Estimates for ideal, clean interfaces

Calculations on P21/m TaSe3(001) on F-43m BeS(110) with estimated r²SCAN+rVV10 (remark: this method failed a lab check: work of separation) yield a separation work of 0.33 J/m^2.
With estimated r²SCAN+rVV10, we obtain for rutile RuO2(101) on top of cubic Ir(111) a separation work of 2.41 J/m^2.
With estimated r²SCAN+rVV10, we obtain for CsCl-type ThTe(110) on top of C49 ZrSi2(021) a separation work of 2.04 J/m^2.
Calculations on P42/mnm IrO2(100) on P42/mnm ZnF2(110) with estimated r²SCAN+rVV10 (remark: this method failed a lab check: work of separation) yield a separation work of 1.75 J/m^2.
Calculations on γ′-Cu3Al(021) on top of hexagonal Tm(0001) with estimated r²SCAN+rVV10 yield a separation work of 3.18 J/m^2.
Calculations on R-3m Sb(0001) on I-42m Cu2HgGeS4(110) with estimated r²SCAN+rVV10 (remark: this method failed a lab check: work of separation) yield a separation work of 0.42 J/m^2.
Calculations on C15 ScNi2(110) on top of cubic Rb2S(111) with estimated r²SCAN+rVV10 (remark: this method failed a lab check: work of separation) yield a separation work of 0.82 J/m^2.
Calculations on P6/mmm LaGa2(10-11) on P63/mmc NiAs(10-10) with estimated r²SCAN+rVV10 yield a separation work of 1.88 J/m^2.
Calculations on anti-ThCr2Si2-type La2BiO2(101) on top of rhombohedral Y2C(0001) with estimated r²SCAN+rVV10 yield a separation work of 1.81 J/m^2.
Calculations on cubic LaCd(110) on top of rhombohedral Sb(0001) with estimated r²SCAN+rVV10 yield a separation work of 1.21 J/m^2.
Calculations on rhombohedral RbNdSe2(10-14) on top of hexagonal BeO(10-10) with estimated r²SCAN+rVV10 yield a separation work of 0.71 J/m^2.
With estimated r²SCAN+rVV10, we obtain for D03 LaMg3(100) on top of orthorhombic GeSe(001) (remark: this method failed a lab check: work of separation) a separation work of 1.7 J/m^2.
Calculations on pyrochlore Bi2Ir2O7(100) on top of cubic Ir(111) with estimated r²SCAN+rVV10 yield a separation work of 1.82 J/m^2.
With estimated r²SCAN+rVV10, we obtain for cubic YN(100) on top of trigonal SrZn2P2(0001) a separation work of 1.43 J/m^2.
Calculations on orthorhombic K2PtS2(011) on top of monoclinic AlNbO4(001) with estimated r²SCAN+rVV10 yield a separation work of 0.78 J/m^2.
With estimated r²SCAN+rVV10, we obtain for orthorhombic NiGe(001) on top of FeB-type ZrGe(001) a separation work of 2.1 J/m^2.
With estimated r²SCAN+rVV10, we obtain for fcc Al(111) on top of hexagonal TiSe(10-10) a separation work of 0.94 J/m^2.
Calculations on orthorhombic Ir3Si4(100) on top of cubic BaO(100) with estimated r²SCAN+rVV10 (remark: this method failed a lab check: work of separation) yield a separation work of 1.23 J/m^2.
Calculations on Fm-3m PtSn2(110) on P-31c Ti3O(0001) with estimated r²SCAN+rVV10 yield a separation work of 3.1 J/m^2.
Calculations on cubic ZrRu(110) on top of fcc Pb(111) with estimated r²SCAN+rVV10 yield a separation work of 2.29 J/m^2.
With estimated r²SCAN+rVV10, we obtain for β-Ta2N(0001) on top of hexagonal Ta4AlC3(0001) a separation work of 6.08 J/m^2.
Calculations on hexagonal PdTe(10-10) on top of tetragonal Pr2O2Te(103) with estimated r²SCAN+rVV10 (remark: this method failed a lab check: work of separation) yield a separation work of 0.62 J/m^2.
Calculations on Au(111) on CaZrO3(001) (orthorhombic perovskite structure) with estimated r²SCAN+rVV10 (remark: this method failed a lab check: a work of adhesion's change between two substrates) yield an ideal work of separation (W_sep) of 0.86 J/m^2.
Calculations on hexagonal TaB2(10-11) on top of cubic CrN(100) with estimated r²SCAN+rVV10 (remark: this method failed a lab check: work of separation) yield a separation work of 1.74 J/m^2.